Machine-learning estimates, not calculations

estimated r2SCAN+rVV10 run on cubic Cu₃Au(100) covered by rutile-type IrO₂(100) finished: separation work = 2.6 J/m^2
estimated r2SCAN+rVV10 run on rhombohedral CuGaO₂(01-12) covered by tetragonal Ni₃P(110) (remark: this method failed a lab check: work of separation) finished: separation work = 1.2 J/m^2
estimated r2SCAN+rVV10 run on cubic Mo₃Ge(100) covered by hexagonal NbSi₂(10-10) finished: separation work = 4.8 J/m^2
estimated r2SCAN+rVV10 run on cubic Cu₃VS₄(100) covered by orthorhombic La₃TaO₇(100) finished: separation work = 1.3 J/m^2